Estimated by a model fitted to DFT

Calculations on one Te atom in place of a host O atom and one C atom in place of a host O atom side by side in bixbyite In2O3 (Ia-3) with ML-estimated HSE06 (remark: shallow levels aren't counted) yield a charge transition level (+4/+2) below the conduction band minimum of 0.54 eV.